compound & symmetry & case & functional & migration energy [eV] \\
\hline
tetragonal CCaCuFe & P4/nmm & Ca diffusing interstitially, path: the easiest & ML-r²SCAN on a learned potential's paths & 0.5 \\
orthorhombic HgTe₂Zn & Pmc2₁ & Zn diffusing interstitially, ion charge: 2, path: the easiest & ML-HSE06 on a learned potential's paths & 0.6 \\
VCr2Fe2B4 & I4/mmm & B migration by the vacancy mechanism, path: the easiest & ML-r²SCAN on a learned potential's paths & 1.5 \\
monoclinic MnSiO₃ (manganese metasilicate) & C2/c & O diffusion via vacancies, ion charge: -2, path: the easiest & ML-r²SCAN+U on a learned potential's paths & 0.9 \\